Learned estimates of DFT results for known or invented materials

At the ML-r²SCAN level, RbEu3F10 in #225 shows a Poisson coefficient of 0.30.
At the ML-r²SCAN level, La2Si2O7 in #12 shows a Poisson coefficient of 0.35.
At the ML-r²SCAN level, TaAl6Ga2Co in #194 shows a Poisson coefficient of 0.27.
At the ML-r2SCAN+U level, Ni2FeAsO6 in #146 shows a Poisson coefficient of 0.30.
According to ML-r2SCAN+rVV10, BaFeCuAgSb2 in #187 has a Poisson coefficient of 0.30.
According to ML-r²SCAN, Zr4BC2Se in #187 has a Poisson coefficient of 0.21.
According to ML-r2SCAN+rVV10, Rb2Mn2TeO3 in #25 has a Poisson coefficient of 0.30.
At the ML-r²SCAN level, CaVNi2 in Pm-3m shows a Poisson coefficient of 0.31.
At the ML-r²SCAN level, SrFeCuGe2 in I-4m2 shows a Poisson coefficient of 0.24.
According to ML-r2SCAN+rVV10, Sr2GaBr5 in #15 has a Poisson coefficient of 0.30.
At the ML-r2SCAN+rVV10 level, Y3SIn2 in #71 shows a Poisson coefficient of 0.29.
At the ML-r²SCAN level, La2YLu3O9 in #19 shows a Poisson coefficient of 0.30.